amorphous Nb51Pt27Al22 by ML-r2SCAN (remark: a learned potential made the glass; the modulus is about 15% above a fully relaxed glass's) → elastic modulus 142 GPa
Cu3NbSe3Te (R3m) by ML-r2SCAN → electron effective mass m* 1.16 m₀
RaLu2F8 (C2/m) by ML-HSE06 → high-frequency dielectric constant 2.44
Er3Si5 on Ga2AsP(001) by ML-r2SCAN → energy per unit interface area -0.06 J m-2
Zn3Si2O7 (P21/c), (0 0 1) facet, from the bulk band edges by ML-r2SCAN → E_vac − E_VBM 7.74 eV
Ga2TaO3 (P2) by ML-r2SCAN → intraband plasma frequency 4.16 eV
Ti2Tl2N (P63/mmc) by ML-r2SCAN → ρ(300 K) 25.0 μΩ-cm
La4Rh2Fe (R-3m) by ML-r2SCAN → intraband plasma frequency 2.67 eV
LaBi3O6 (P6/m) by ML-r2SCAN+rVV10 → electron effective mass m* 0.85 m₀
crystalline AuZrN2 on top of amorphous HfO2 by ML-r2SCAN (remark: a learned potential made the glass; this method failed a lab check) → effective metal work function 4.21 eV
R-3m RbNdSe2(0001) on P63/mmc MoSe2(0001) by ML-r2SCAN+rVV10 with HSE06 band edges (remark: 4f levels left out) → valence band offset (RbNdSe2 relative to MoSe2) 1.04 eV
zinc metavanadate (P42/mnm) by ML-r2SCAN → lattice contribution to the thermal conductivity at 300 K (directional average, single isotope per element, r2SCAN + BTE) 3.2 W m-1 K-1